1. orthorhombic ThFe₃Al₂ (Cmmm), Feᵢ diffusion, path: the easiest: ML-r²SCAN on a learned potential's paths migration energy ΔEm 0.57 eV
2. monoclinic FeNbTe₂ (P2₁/c), Nb diffusion via vacancies, path: the easiest: ML-r²SCAN+rVV10 on a learned potential's paths migration energy ΔEm 1.79 eV
3. NaSrGeSe (P-42m), Sr migration by the vacancy mechanism, charge: 1, path: the easiest: ML-r²SCAN+rVV10 on a learned potential's paths migration energy ΔEm 0.91 eV
4. K2NaMoF6 (Fm-3m), K migration by the vacancy mechanism, charge: 1, path: the easiest: ML-r²SCAN+U on a learned potential's paths migration energy ΔEm 0.85 eV